Surrogate-model predictions

| Formula | Space group | System | Theory | Remark | Result |
|---|---|---|---|---|---|
| monoclinic ZrO₂ | P2₁/c, #14 | nearest-neighbor Y_Zr–Mg_Zr pair | estimated DFT-HSE06 | - | binding energy (positive if they attract) (Fermi level at the host's own trapped hole's level) 0.72 eV |
| HfZrO4 | Pc | Ca on Hf's site next to Zn on Hf's site, an ordered alloy | ML-predicted DFT-HSE06 | shallow levels aren't counted | transition level below conduction band (+1/0) 5.06 eV |
| wurtzite GaN | P6₃mc, #186 | nearest-neighbor Sr_Ga–Ni_Ga pair | estimated DFT-HSE06 | shallow levels aren't counted | transition level below conduction band (0/-1) 2.26 eV |
| wurtzite AlN | - | nearest-neighbor Crᵢ–Alᵢ pair | surrogate DFT-HSE06 | - | binding energy (positive if they attract) (Al_i(+2) + Cr_i(+1) → Al_i–Cr_i(+3)) 0.58 eV |
| rhombohedral LaAlO₃ | - | nearest-neighbor Ca_Al–C_O pair | estimated DFT-HSE06 | - | binding energy (positive if they attract) (Fermi level at the valence band's top) 1.12 eV |
| zinc-blende SiGe | - | nearest-neighbor Au_Ge–As_Si pair, an ordered alloy | ML-estimated DFT-HSE06 | - | binding energy (positive if they attract) (As_Si(+1) + Au_Ge(-2) → As_Si–Au_Ge(-1)) 1.11 eV |
| monoclinic HfO2 | P21/c | interstitial N next to interstitial Ni | ML-predicted DFT-HSE06 | shallow levels aren't counted | transition level above valence band (0/-1) 3.36 eV |
| zinc-blende GaAs | - | nearest-neighbor Y_Ga–Si_As pair | ML-DFT-HSE06 | shallow levels aren't counted | transition level above valence band (0/-1) 0.24 eV |
| CdTe | F-43m | C migration by the interstitial mechanism, zinc-blende, charge 0 | estimated DFT-r2SCAN | - | migration barrier 0.67 eV |
| rutile TiO₂ | P4₂/mnm, #136 | nearest-neighbor Cuᵢ–N_O pair | estimated DFT-HSE06 | - | binding energy (positive if they attract) (N_O(+5) + Cu_i(+2) → N_O–Cu_i(+7)) -0.32 eV |
| SiC | P63mc | vanadium migration by the interstitial mechanism, 4H, charge +2 | estimated DFT-r2SCAN | - | migration barrier 3.1 eV |
| cubic BAs | F4̄3m, #216 | nearest-neighbor Niᵢ–Fe_B pair | ML-DFT-HSE06 | shallow levels aren't counted | transition level below conduction band (+1/-1) 1.17 eV |